Values estimated by a neural network for materials that may not exist (not calculations):

Within ML-r²SCAN+rVV10 with HSE06 band edges, the IrO2 (100) [P42/mnm]/CuAlSe2 (101) [I-42d] interface (remark: this method failed a lab check) is found to have a Schottky barrier to the conduction band of 1.64 eV.

Within ML-DFT-r2SCAN, rhombohedral Sc4MgRh2Cu [R-3m] is found to have a ΔHf of -0.57 eV/atom.

Within ML-r²SCAN+rVV10, the (110) surface of CaZnSnS4 [Fdd2] is found to have a surface energy of 0.58 J/m^2.

triclinic Sr2Ca2Gd2Zn2Ge9 [P1] was studied in ML-DFT-r2SCAN, where its estimated band-gap energy equals 0.00 eV.

Within ML-HSE06+SOC, the GaSb/In0.0625Ga0.9375As0.25Sb0.75 interface grown on GaSb(001) (remark: this method failed a lab check) is found to have a VBO (GaSb relative to In0.0625Ga0.9375As0.25Sb0.75) of 0.04 eV.

Within ML-DFT-r2SCAN, tetragonal Ba5IrPt4 [P4/mmm] is found to have a ħω_p of 2.62 eV.

A neutral vacancy on the Sr sublattice in tetragonal Sc5Sr4Ag [P4/mmm] (Sr-rich) was studied in ML-r²SCAN+rVV10, where its ΔEf equals 1.25 eV.

Within ML-DFT-r2SCAN, triclinic Ca2[Er3O3(OH)6](OH)·3H2O [P-1] is found to have a compression modulus of 61 GPa.

Ca2Pd4ZnSn3 [P-4m2] was studied in ML-DFT-r2SCAN, where its ħω_p equals 4.91 eV.

orthorhombic Rb2Te3 (100) [Immm] was studied in ML-r²SCAN+rVV10, where its valence band maximum below the vacuum level equals 4.42 eV.

cubic HfRh2Cu [Fm-3m] was studied in ML-DFT-r2SCAN, where its ΔHf equals -0.63 eV/atom.

Within ML-DFT-PBEsol, monoclinic Rb2BeGeTe2Se2 [C2/c] is found to have a ΔHf of -0.69 eV/atom.

Within ML-RPBE, the (110) surface of LiRh2Bi [Fm-3m] is found to have a S adsorption energy (RPBE) of -1.69 eV.

Within ML-r²SCAN+rVV10, monoclinic FrBaSbS4 [P21/m] is found to have a hole effective mass of 1.23 m₀.

Within ML-DFT-r2SCAN, aluminum hafnium oxide glass (Al0.73Hf0.27O1.635) (remark: a learned potential made the glass) is found to have a static dielectric constant of 11.4.

Within ML-r²SCAN+rVV10 with HSE06 band edges, a GaN (110) [F-43m]/Bi2S3 (100) [Pnma] heterostructure is found to have a VBO (GaN relative to Bi2S3) of -0.14 eV.